monoclinic DyO9Ta3 (P21/c) | ML-r2SCAN+rVV10 | electron density of states mass: 1.74 m_e
orthorhombic AgHoTe2 (P212121) | ML-r²SCAN | largest shear d: 8.5 pC/N
monoclinic C10H10Cl4I2V2O2U (C2/m) | ML-r2SCAN shifted to the HSE06 gap+SOC | direct absorption at 589 nm: 0.0 per μm
Zr5CAs2 (I4/mcm) | ML-r²SCAN | unscreened plasma energy of free electrons: 2.53 eV
trigonal TiV8W3 (P3m1) | ML-r²SCAN | resistivity times mean free path along best axis: 16.0 ×10⁻¹⁶ Ω m²
non-crystalline In-Zn-Ge-Sn-O (cation ratio In:Zn:Ge:Sn = 48:31:16:5) | ML-r2SCAN+rVV10 (remark: a learned potential made the glass) | mean coordination of the cations: 5.06
tetragonal BaNiO4Y (I4mm) | ML-r2SCAN+U | Poisson ratio: 0.286
orthorhombic Cu2NaNbS4 (Ama2) | ML-r2SCAN+SOC | r2SCAN gap with the coupling: 1.99 eV
monoclinic Ag2In2S3Se (C2), point defect F_S | ML-HSE (remark: further charges may be stable) | transition level below conduction band (+1/0): 0.01 eV
monoclinic Ge8MgMn4S22 (P2) | ML-r2SCAN+U shifted to the HSE06 gap | birefringence at 589 nm: 0.32
monoclinic Cl2FNSc2 (C2/m), 300 K | ML-r²SCAN | frequency below which heat is carried (50%): 69.5 cm-1
fcc Al(100)/monoclinic BiSe2(100) interface | ML-r2SCAN+rVV10 with HSE06 band edges (remark: this method failed a lab check) | hole barrier: 0.53 eV
monoclinic HLiO3PSc (C2) | ML-r2SCAN+rVV10 and r2SCAN | largest harvesting figure: 1.68 GPa
TiGeO4 (Cmmm) | ML-r²SCAN | strongest infrared line: 252 cm-1
tetragonal C3LaMo2Si2Ta3 (I4mm) | ML-r²SCAN | daylight through a 10 nm film: 24.2 %
C4H12N6O3 (P-1) | ML-r²SCAN | r2SCAN gap without the coupling: 3.73 eV